Neural-network predictions for real and hypothetical materials (not first-principles results)

ML-DFT (r2SCAN) run on Ca₃CrHgMo₃S₄O₁₂ (space group C2/c) finished: static dielectric constant ε0 = 10.9